Estimated by a model fitted to DFT

{"compound": "zinc-blende ZnS", "system": "single H interstitial as a nearest neighbour of the Cr_i defect", "method": "estimated HSE06", "pair binding energy (Cr_i(+2) + H_i(+1) → Cr_i–H_i(+3)) [eV]": -0.74}
{"compound": "quartz-type GeO2", "system": "complex of the Mn_i defect and one N atom in place of a host O atom at nearest-neighbour separation", "method": "ML-predicted HSE06", "remark": "shallow levels aren't counted", "transition level above valence band (0/-1) [eV]": 5.43}
{"compound": "BN", "space_group": "F-43m", "system": "complex of Ti at a B site and Y in place of one B atom", "method": "estimated HSE06", "binding energy (positive if they attract) (between neutral defects) [eV]": 0.48}
{"compound": "sinoite (Si2N2O)", "system": "S on O's site next to Y on Si's site", "method": "estimated HSE06", "remark": "shallow levels aren't counted", "thermodynamic charge transition level (0/-1) from the valence band [eV]": 2.34}
{"compound": "sapphire (Al2O3)", "system": "nearest-neighbor pair of a hydrogen atom at an interstitial site and selenium substituting for oxygen", "method": "estimated HSE06", "remark": "shallow levels aren't counted", "ε(+3/+2) − E_V [eV]": 0.99}
{"compound": "hexagonal La2O3", "system": "interstitial Br atom [-1]", "method": "ML-estimated HSE06", "activation energy for migration [eV]": 0.84}
{"compound": "C", "space_group": "Fd-3m", "system": "nearest-neighbour configuration of Te at a site normally held by C and an interstitial H atom", "method": "surrogate HSE06", "neutral complex dissociation energy [eV]": 1.81}
{"compound": "monoclinic ZrO2", "system": "La_Zr-Te_O complex", "method": "ML-HSE06", "remark": "shallow levels aren't counted", "thermodynamic charge transition level (+1/-1) from the valence band [eV]": 2.15}
{"compound": "InGaZnO4", "space_group": "P2/m", "system": "complex of Al substituting for Ga and Si substituting for Zn, an ordered alloy", "method": "ML-estimated HSE06", "charge-conserving binding energy for Al_Ga(0) + Si_Zn(+2) → Al_Ga–Si_Zn(+2) [eV]": 0.01}
{"compound": "bixbyite In2O3", "system": "interstitial Bi atoms [+5]", "method": "ML-estimated r2SCAN", "rate-limiting migration barrier [eV]": 1.87}
{"compound": "Hf0.5Zr0.5O2 in hafnia's polar orthorhombic form, with Hf and Zr in alternate (001) planes", "system": "complex of La at a site normally held by Zr and an empty Zr lattice site at nearest-neighbour separation", "method": "ML-estimated HSE06", "remark": "shallow levels aren't counted", "-2/-3 level, VBM-referenced [eV]": 1.88}
{"compound": "α-quartz SiO2", "system": "first-neighbour pair formed by Re on the Si sublattice and Ge occupying one Si site", "method": "estimated HSE06", "remark": "shallow levels aren't counted", "energy of the +2/+1 transition above the valence band top [eV]": 1.69}
{"compound": "4H-SiC", "space_group": "P63mc", "system": "substitutional Cl on the Si sublattice next to Sc at a C site", "method": "ML-predicted HSE06", "remark": "shallow levels aren't counted", "position of the 0/-1 level above the VBM [eV]": 2.48}
{"compound": "periclase (MgO)", "system": "La at a site normally held by Mg as a nearest neighbour of the N_i defect", "method": "surrogate HSE06", "fixed-charge binding energy (q = 0) [eV]": 0.79}
{"compound": "WSe2", "space_group": "P63/mmc", "system": "interstitial Au atoms [-1], bulk 2H", "method": "estimated HSE06", "rate-limiting migration barrier [eV]": 1.25}
{"compound": "rutile SnO2", "system": "Mo_Sn-V_Sn pair", "method": "surrogate HSE06", "remark": "shallow levels aren't counted", "-1/-2 thermodynamic level (from VBM) [eV]": 1.9}
{"compound": "HfO2", "space_group": "P21/c", "system": "Hf-site In with an adjacent Hf vacancy in charge state -5, monoclinic", "method": "ML-r2SCAN", "migration energy [eV]": 2.32}
{"compound": "ZnTe", "system": "vacancy-mediated Si_Zn (V_Zn partner) in the 0 charge state, zinc-blende", "method": "surrogate r2SCAN", "long-range migration barrier [eV]": 1.92}
{"compound": "litharge-type SnO", "system": "F on O's site next to Sr on Sn's site", "method": "ML-predicted HSE06", "binding energy (positive if they attract) (F_O(+1) + Sr_Sn(0) → F_O–Sr_Sn(+1)) [eV]": 0.17}
{"compound": "WS2", "space_group": "P63/mmc", "system": "interstitial Mo diffusion, bulk 2H, charge +3", "method": "surrogate r2SCAN", "hopping barrier for long-range diffusion [eV]": 1.55}
{"compound": "Rh", "space_group": "Fm-3m", "system": "Te migration by the vacancy mechanism, fcc, on Rh's site, paired with a vacancy of Rh", "method": "ML-r2SCAN", "long-range migration barrier [eV]": 1.88}
{"compound": "β-Ga2O3", "system": "Ca on Ga's site next to Re on Ga's site", "method": "estimated HSE06", "fixed-charge binding energy for Ca_Ga(-1) + Re_Ga(+4) → Ca_Ga–Re_Ga(+3) [eV]": 1.43}
{"compound": "rhombohedral perovskite LaAlO3", "system": "nearest-neighbor pair of interstitial Mn and substitutional F on the O sublattice", "method": "estimated HSE06", "neutral binding energy [eV]": 0.84}
{"compound": "wurtzite AlN", "system": "substitutional Mn on the Al sublattice beside Cl at a N site", "method": "estimated HSE06", "remark": "shallow levels aren't counted", "0/-1 level relative to the VBM [eV]": 5.29}